Estimated by a model fitted to DFT

1. beta-Ga2O3 (C2/m), complex of substitutional sulfur on the oxygen sublattice and interstitial nickel: ML-estimated HSE06 binding energy (attraction positive) for S_O(+2) + Ni_i(+2) → S_O–Ni_i(+4) -0.86 eV
2. zinc-blende SiGe, first-neighbour pair formed by Ga on the Si sublattice and the O-on-Ge substitution, an ordered alloy: ML-estimated HSE06 fixed-charge binding energy (q = +1) 1.39 eV
3. fluorite CaF2, O on F's site next to Sb on Ca's site: ML-HSE06 (remark: shallow levels aren't counted) thermodynamic charge transition level (+2/+1) from the valence band 1.54 eV
4. beta-SiC, K interstitial beside a Cl atom occupying a Si site: estimated HSE06 (remark: shallow levels aren't counted) transition level above valence band (+1/0) 1.6 eV